Machine-learning estimates, not calculations

{"compound": "Cu2ZnGeTe4(001) covered by MgSiAs2(101)", "method": "ML-predicted r2SCAN+rVV10", "work of separation [J/m²]": 1.1}
{"compound": "Ti2AlN(0001) covered by Hf2Si(101)", "method": "ML-predicted r2SCAN+rVV10", "work of separation [J/m²]": 3.9}
{"compound": "BaI2(001) covered by MgMoN2(10-10)", "method": "ML-predicted r2SCAN+rVV10", "work of separation [J/m²]": 0.6}
{"compound": "CuSe2(010) covered by YCo5(11-21)", "method": "ML-predicted r2SCAN+rVV10", "work of separation [J/m²]": 2.7}
{"compound": "P-3m1 Ti2O(01-11) on R-3 CaSnO3(01-12)", "method": "ML-predicted r2SCAN+rVV10", "remark": "this method failed a lab check: work of separation", "work of separation [J/m²]": 2.6}
{"compound": "AlP(110) covered by LaFeO3(110)", "method": "ML-predicted r2SCAN+rVV10", "work of separation [J/m²]": 1.7}
{"compound": "ErAs(100) covered by TaC(100)", "method": "ML-predicted r2SCAN+rVV10", "work of separation [J/m²]": 1.3}
{"compound": "rhombohedral InSe(0001) covered by YbPd(110)", "method": "ML-predicted r2SCAN+rVV10", "remark": "this method failed a lab check: work of separation", "work of separation [J/m²]": 1.1}
{"compound": "Pm-3m ThRh3(111) on Cmcm NiB(010)", "method": "ML-predicted r2SCAN+rVV10", "work of separation [J/m²]": 3.3}
{"compound": "KTbS2(0001) covered by ZnSe(111)A", "method": "ML-predicted r2SCAN+rVV10", "work of separation [J/m²]": 0.3}
{"compound": "Al(111)/Ta-ended Ta2N(0001) interface", "method": "ML-predicted r2SCAN+rVV10", "remark": "this method has passed no lab check, and failed one on pairs that react", "work of separation [J/m²]": 4.3}
{"compound": "In(110) covered by YB6(110)", "method": "ML-predicted r2SCAN+rVV10", "work of separation [J/m²]": 1.5}
{"compound": "Immm K2PtS2(001) on P63mc MgTe(10-10)", "method": "ML-predicted r2SCAN+rVV10", "work of separation [J/m²]": 0.3}
{"compound": "CuPd(110)/Al-ended Ti2AlN(0001) interface", "method": "ML-predicted r2SCAN+rVV10", "remark": "this method has passed no lab check, and failed one on pairs that react", "work of separation [J/m²]": 4}
{"compound": "YSi(001) covered by Pd4S(100)", "method": "ML-predicted r2SCAN+rVV10", "work of separation [J/m²]": 3.8}
{"compound": "cubic C(100) covered by Sn(110)", "method": "ML-predicted r2SCAN+rVV10", "remark": "this method failed a lab check: work of separation", "work of separation [J/m²]": 3.1}
{"compound": "Fd-3m HfW2(100) on P63/mmc Ti3SiC2(0001)", "method": "ML-predicted r2SCAN+rVV10", "work of separation [J/m²]": 5.2}
{"compound": "KSmS2(0001) covered by TlErS2(0001)", "method": "ML-predicted r2SCAN+rVV10", "work of separation [J/m²]": 0.7}
{"compound": "NaF(100) covered by AlTaO4(010)", "method": "ML-predicted r2SCAN+rVV10", "work of separation [J/m²]": 1}
{"compound": "Ca(100) covered by TmIn3(100)", "method": "ML-predicted r2SCAN+rVV10", "work of separation [J/m²]": 1.6}
{"compound": "SiO2(001) [P4_32_12] covered by Ti2O3(01-12)", "method": "ML-predicted r2SCAN+rVV10", "remark": "this method failed a lab check: work of separation", "work of separation [J/m²]": 2.6}
{"compound": "Cu3Au(100) covered by HoTl(100)", "method": "ML-predicted r2SCAN+rVV10", "work of separation [J/m²]": 3.2}
{"compound": "TiPtGe(110) covered by Zn(0001)", "method": "ML-predicted r2SCAN+rVV10", "remark": "this method failed a lab check: work of separation", "work of separation [J/m²]": 2.3}
{"compound": "Pm-3n Mo3Ga(111) on P63/mmc Tc(0001)", "method": "ML-predicted r2SCAN+rVV10", "work of separation [J/m²]": 5.1}
{"compound": "Ge(111) covered by MgH2(101)", "method": "ML-predicted r2SCAN+rVV10", "work of separation [J/m²]": 1.1}
{"compound": "ZnSnAs2(100) covered by SrHCl(001)", "method": "ML-predicted r2SCAN+rVV10", "work of separation [J/m²]": 0.5}
{"compound": "PrPt2(100) covered by NbAs(001)", "method": "ML-predicted r2SCAN+rVV10", "work of separation [J/m²]": 3.6}
{"compound": "LiGa(111) covered by CoSi2(110)", "method": "ML-predicted r2SCAN+rVV10", "work of separation [J/m²]": 1.6}
{"compound": "Fd-3m MgCu2(110) on I4/mmm MoSi2(001)", "method": "ML-predicted r2SCAN+rVV10", "work of separation [J/m²]": 3.1}
{"compound": "NiAl(110) covered by Ca(100)", "method": "ML-predicted r2SCAN+rVV10", "work of separation [J/m²]": 1.9}
{"compound": "LaCuO2(01-12) covered by Nb(110)", "method": "ML-predicted r2SCAN+rVV10", "remark": "this method failed a lab check: work of separation", "work of separation [J/m²]": 2.2}
{"compound": "MgSe(100) covered by ScPtSb(100)", "method": "ML-predicted r2SCAN+rVV10", "work of separation [J/m²]": 0.9}